Surrogate-model predictions

- hafnon (HfSiO4), one Na atom in place of a host Hf atom with substitutional As on the Si site as its nearest neighbour: ML-HSE06 binding energy in the neutral charge state 5.2 eV
- w-AlN, As on N's site next to C on N's site: ML-predicted HSE06 fixed-charge binding energy for As_N(0) + C_N(0) → As_N–C_N(0) 0.74 eV
- hexagonal La2O3 (P-3m1), complex of Si at a La site and W replacing a La atom: ML-HSE06 defect-pair binding energy for Si_La(+1) + W_La(+2) → Si_La–W_La(+3) 0.48 eV
- monoclinic HfO2 (P21/c), nearest-neighbor pair of a Hf atom at an interstitial site and Y at a Hf site: ML-HSE06 defect-pair binding energy for Y_Hf(-1) + Hf_i(+4) → Y_Hf–Hf_i(+3) 1.37 eV
- wurtzite GaN (P63mc), substitutional Hf on the Ga site immediately neighbouring interstitial Fe: surrogate HSE06 binding energy at E_F = mid-gap -0.37 eV
- sapphire (Al2O3), complex of zirconium on the aluminum site and a carbon interstitial: surrogate HSE06 binding energy (positive if they attract) (between neutral defects) 2.73 eV
- β-Si3N4, Sc-on-Si substitution with the H interstitial as its nearest neighbour: ML-predicted HSE06 binding energy, neutral complex from neutral partners 4.68 eV
- monoclinic Ga2O3, Se on O's site next to interstitial Cl: ML-estimated HSE06 binding energy (positive if they attract) (Se_O(0) + Cl_i(-1) → Se_O–Cl_i(-1)) 0.26 eV
- 3C-SiC, P on the Si site beside Be on the Si site: ML-HSE06 binding energy (positive if they attract) (between neutral defects) 2.37 eV
- silicon, nearest-neighbor pair of Ca on the Si site and Bi in place of one Si atom: estimated HSE06 energy released by the reaction Bi_Si(+1) + Ca_Si(0) → Bi_Si–Ca_Si(+1) 0.75 eV
- monoclinic ZrO2 (P21/c), Li on Zr's site next to a vacancy of O: ML-HSE06 binding energy evaluated at mid-gap 2.27 eV
- InGaZnO4 (P2/m), complex of Fe substituting for Zn and Ge at a Zn site, an ordered alloy: ML-HSE06 binding energy (positive if they attract) (Fe_Zn(+1) + Ge_Zn(+2) → Fe_Zn–Ge_Zn(+3)) -0.65 eV